Properties predicted by machine learning for materials that may not exist (not calculations):

Q: What does ML-hybrid DFT (HSE06) give for Ho4Hf4Sb2C6Se in P63/mmc (remark: 4f levels left out)?
A: The predicted E_gap is 0.00 eV.

Task: estimate the ML-DFT (r2SCAN) result for (Tb,Ba)Ox-inserted amorphous SiO2/HfO2 (inserted cations: 75% Tb, 25% Ba) (remark: a learned potential made the glass; this method failed a lab check; the HfO2 is largely crystalline).
Answer: threshold voltage shift -0.723 V

Q: What does ML-HSE06+SOC give for the CdS1−xSex (x = 0.8125)–MgS heterointerface on a (001) GaSb substrate (remark: this method failed a lab check)?
A: The electron barrier from CdS0.1875Se0.8125 into MgS is 1.41 eV.

Task: estimate the ML-r2SCAN+rVV10 result for Tl2MnCaTe2Se2 in No. 5.
Answer: predicted E_gap 0.48 eV

Task: estimate the ML-DFT (r2SCAN) result for a neutral La-site vacancy (VLa) in La3Rh4Ge4 in No. 71 (La-rich).
Answer: energy of formation 4.27 eV

Q: What does ML-r2SCAN+D3 give for non-crystalline Ge–As–Sb–Se (10 at.% Ge, 6 at.% As, 8 at.% Sb and 76 at.% Se) (remark: a learned potential made the glass)?
A: The predicted Eg excluding tail states is 1.55 eV.

Task: estimate the ML-DFT (r2SCAN) result for a (10-14)-oriented lanthanum aluminum oxide surface in No. 167.
Answer: E_vac − E_VBM 6.52 eV

Task: estimate the ML-DFT (r2SCAN) result for Zr2Si3Bi in No. 63.
Answer: predicted E_gap 0.00 eV

Task: estimate the ML-DFT (r2SCAN) result for Zr in Al at 400 K.
Answer: grain boundary segregation free energy -0.47 eV

Task: estimate the ML-DFT (r2SCAN) result for Hf3ScZn4CoPt in C2/m.
Answer: plasma energy 2.65 eV

Q: What does ML-DFT (r2SCAN) give for CaCu6Ge2 in No. 63?
A: The predicted E_gap is 0.00 eV.

Q: What does ML-r2SCAN+rVV10 give for a (10-11)-oriented hafnium(II) chloride surface in No. 160?
A: The γ_surf is 0.82 J/m2.

Q: What does ML-DFT (r2SCAN) give for PbP7 in P21/c?
A: The predicted E_gap is 1.12 eV.

Q: What does ML-r2SCAN+rVV10 give for trirutile Bi2MgO6(101)/cubic ZnAl2O4(110) (remark: this method failed a lab check)?
A: The separation work is 2.13 J/m2.

Q: What does an ML model of the study of a defect (r2SCAN, against HSE06's band edges) give for a substitutional Mg impurity at the Ga site (MgGa) in ordered Ga0.25Al0.75P in No. 215 (remark: further charges may be stable)?
A: The mid-gap defect formation energy in the most favourable chemical-potential limit is 0.65 eV.

Q: What does an ML model of a dielectric-dependent hybrid+SOC give for PbSnO3/LaAl0.75Sc0.25O3 on KNbO3(001) (remark: this method failed a lab check)?
A: The hole barrier from PbSnO3 into LaAl0.75Sc0.25O3 is 0.47 eV.

Task: estimate the ML-r2SCAN+rVV10 result for non-crystalline Bi–C–N–H (16 at.% Bi, 53 at.% C, 11 at.% N and 20 at.% H, ρ = 2.322 g/cm³) (remark: a learned potential made the glass).
Answer: formation energy 0.19 eV/atom

Task: estimate the ML-DFT (r2SCAN) result for Au2Bi in No. 139.
Answer: bulk resistivity at room temperature 21.8 μΩ cm

Q: What does ML-r2SCAN with HSE06 band edges give for a substitutional Cl impurity at the O site (ClO) in LaTa3O9 in No. 12 (remark: further charges may be stable)?
A: The acceptor ionization energy (−/0) is 3.98 eV.

Task: estimate the ML-r2SCAN with HSE06 band edges result for a substitutional F impurity at the O site (FO) in C6H6N4O in No. 115 (in the growth that favours it most) (remark: further charges may be stable).
Answer: defect formation energy E^f for a mid-gap Fermi level 1.94 eV

Q: What does ML-r2SCAN with HSE06 band edges give for a S-site vacancy (VS) in Na2Cu4S3 in No. 12 (in the growth that favours it most) (remark: further charges may be stable)?
A: The defect formation energy E^f for a mid-gap Fermi level is 1.84 eV.

Task: estimate the ML-DFT (r2SCAN) result for a (101)-oriented Sr4Sb2O surface in No. 139.
Answer: E_vac − E_VBM 2.62 eV

Task: estimate the ML-DFT (r2SCAN) result for Sr3Ti8Ge7Si in No. 38.
Answer: incompressibility 84 GPa

Task: estimate the ML-DFT (r2SCAN) result for RbAg3Si2 in Cmcm.
Answer: E_f 0.02 eV/atom

Q: What does ML-DFT (r2SCAN) give for InP(100) contacted by Y?
A: The areal energy density of the interface is -3.67 J/m2.

Task: estimate the ML-DD-RSH-CAM result for a substitutional Li impurity at the Sr site (LiSr) in strontium hafnium oxide in No. 62 (remark: further charges may be stable).
Answer: acceptor ionization energy (−/0) 1.80 eV

Q: What does ML-DFT (r2SCAN) give for a neutral O-site vacancy (VO) in NbSbAsO6 in No. 136 (O-rich)?
A: The energy of formation is 2.85 eV.

Q: What does ML-DFT (r2SCAN) give for amorphous Si92Ta8 oxide (remark: a learned potential made the glass)?
A: The formation energy is -2.92 eV/atom.

Q: What does ML-r2SCAN+rVV10 give for a NbN(100) contact to ML MoSi2N4?
A: The unrelaxed W_sep is 0.66 J/m2.

Task: estimate the ML-r2SCAN+rVV10 result for cubic ThN(100)/orthorhombic Ag2SiO3(010) (remark: this method failed a lab check).
Answer: separation work 3.17 J/m2

Q: What does ML-r2SCAN+rVV10 give for non-crystalline Zn–N–H (72 at.% Zn, 11 at.% N and 17 at.% H, ρ = 1.867 g/cm³) (remark: a learned potential made the glass)?
A: The formation energy is 0.08 eV/atom.

Task: estimate the ML-DFT (r2SCAN) result for non-crystalline AlInSiOx (Al:In:Si = 44:36:20) (remark: a learned potential made the glass).
Answer: εs 9.9